compound	theory	remark	dens. [g cm⁻³]
amorphous Zn63Ge24Al13 oxide	ML-r2SCAN+rVV10	a learned potential made the glass	4.89
silicon zirconium boron oxide glass (Si$_{0.56}$Zr$_{0.26}$B$_{0.18}$O$_{1.91}$)	ML-r2SCAN+rVV10	a learned potential made the glass	2.93
silicon lanthanum yttrium aluminum oxide glass (Si$_{0.48}$La$_{0.23}$Y$_{0.23}$Al$_{0.06}$O$_{1.74}$)	ML-r2SCAN+rVV10	a learned potential made the glass	4.19
amorphous B78Al14P8 oxide	ML-r2SCAN+rVV10	a learned potential made the glass	2.05